Estimates for ideal, clean interfaces

1. cubic Ir(110)/cubic PbS(111) junction: ML-r2SCAN+rVV10 (remark: this method failed a lab check: work of separation) interfacial work of separation 1.56 J m⁻²